# Predictions of a model fitted to DFT (not calculations)

ML-r2SCAN+rVV10 run on HfO2-La2O3-Ta2O5 glass (molar ratio 65.8:30.9:3.4) (remark: a learned potential made the glass) finished: Young's modulus E = 105 GPa
ML-r2SCAN with HSE06 band edges run on CdS(0001) contacted by Au3Cu (remark: this method failed a lab check) finished: n-SBH = 0.54 eV